formula	space group	system	theory	E<sub>vac</sub> − E<sub>VBM</sub> [eV]
Cu2MgGeSe4	Pmn21	(110) surface, from the bulk band edges	ML-HSE06 hybrid DFT	5.47
FrLiLa2O4	Cmcm	(312) surface, from the bulk band edges	ML-HSE06 hybrid DFT	4.74
KH<sub>7</sub>C<sub>3</sub>O<sub>3</sub> (001)	C2/m, no. 12	from the bulk band edges	ML-r2SCAN meta-GGA	5.44
calcium metagermanate (CaGeO<sub>3</sub>)	P2<sub>1</sub>/c, no. 14	(001) face, from the bulk band edges	ML-r2SCAN meta-GGA	6.53